Surrogate-model predictions

Within surrogate r²SCAN+rVV10, Nb2GaC(0001) on a hexagonal CdSe(0001)B substrate (remark: this method failed a lab check: work of separation) is found to have a work of separation per unit area of 3.18 J/m^2.
AuSn(10-10) on an ε-GaSe(0001) substrate was studied in surrogate r²SCAN+rVV10 (remark: this method failed a lab check: work of separation), where its work of separation per unit area equals 0.29 J/m^2.
Within surrogate r²SCAN+rVV10, P4/mbm V3B2(201) on P31c Ge3N4(10-10) (remark: this method failed a lab check: work of separation) is found to have a work of separation per unit area of 2.98 J/m^2.
Within surrogate r²SCAN+rVV10, HfN(100) on a BaTiF6(10-10) substrate (remark: this method failed a lab check: work of separation) is found to have a work of separation per unit area of 1.37 J/m^2.
Within surrogate r²SCAN+rVV10, bcc W(110) on a Ba2Bi2O5(100) substrate (remark: this method failed a lab check: work of separation) is found to have a work of separation per unit area of 1.78 J/m^2.
Within surrogate r²SCAN+rVV10, Ge2As2Te5(0001) on a cubic CdS(110) substrate is found to have a work of separation per unit area of 0.26 J/m^2.
Within surrogate r²SCAN+rVV10, LaGa2(10-12) on a TbZn(111) substrate is found to have a work of separation per unit area of 2.37 J/m^2.
Within surrogate r²SCAN+rVV10, P4/mbm Hf3Si2(110) on Cmcm ScSi(010) is found to have a work of separation per unit area of 2.88 J/m^2.
P6/mmm ZrB2(10-11) on Pnma BeAl2O4(010) was studied in surrogate r²SCAN+rVV10 (remark: this method failed a lab check: work of separation), where its work of separation per unit area equals 1.58 J/m^2.
Within surrogate r²SCAN+rVV10, ScTaO4(010) on a Na2PtO2(011) substrate is found to have a work of separation per unit area of 1.15 J/m^2.
Zr3Al3C5(0001) on an YSi(010) substrate was studied in surrogate r²SCAN+rVV10, where its work of separation per unit area equals 1.92 J/m^2.
Fm-3m ScSe(100) on Pm-3m ErMg(111) was studied in surrogate r²SCAN+rVV10, where its work of separation per unit area equals 1.49 J/m^2.